Estimates from a network trained on simulations for materials that may not exist (not calculations):

Formula & Symmetry & Case & Method & Remark & Result \\
\hline
Ti4Be2C5 & P-3m1 & - & ML-r2SCAN & - & bulk resistivity at room temperature 12 uOhm cm \\
amorphous Hf47Sr27La26 oxide & - & - & ML-r2SCAN+rVV10 & a learned potential made the glass & modulus of elasticity 91 GPa \\
yttrium tin selenide (YSnSe) & P4/nmm & - & ML-r2SCAN+rVV10 & - & enthalpy of formation -1.4 eV/atom \\
Hf(0001) deposited on MgTiO3(10−14) & - & - & ML-r2SCAN+rVV10 with HSE06 band edges & - & n-type Schottky barrier height 0.7 eV \\
Fe4N(110) [Pm-3m] deposited on BaAu2P4(011) [Fddd] & - & - & ML-r2SCAN+rVV10 with HSE06 band edges & this method failed a lab check & n-type Schottky barrier height 0.4 eV \\
La2Ti5Fe2N3F2 & Cmm2 & - & ML-r2SCAN & - & modulus of elasticity in shear 77 GPa \\
hafnium zirconium oxide (Hf5ZrO3) & C2/m & neutral v_O, O-rich & ML-r2SCAN & - & ΔE_f 5.6 eV \\
GaP(110) [F-43m]/Ba3MgNb2O9(11-20) [P-3m1] heterostructure & - & - & ML-r2SCAN+rVV10 with HSE06 band edges & - & valence-band offset (film minus the substrate) 3.2 eV \\
palladium thorium carbide (Pd2ThC3) & P-3m1 & - & ML-r2SCAN & without LO-TO splitting & top zone-centre optical mode 1349 1/cm \\
NbN(100) [Fm-3m] deposited on CaWO4(001) [I41/a] & - & - & ML-r2SCAN+rVV10 with HSE06 band edges & this method failed a lab check & n-type Schottky barrier height 0.6 eV \\
K21CdB7As16 & C2/c & - & ML-r2SCAN+rVV10 & - & m_h* 5 mₑ \\
Be12Mg3Si12Sb3As23 & P21/c & - & ML-r2SCAN & - & electronic part of the relative permittivity (ε_el) 11 \\